# Machine-learning estimates for possibly hypothetical materials (not calculations)

amorphous Y85Al15 oxide by ML-r2SCAN (remark: a learned potential made the glass) → static dielectric constant 17.2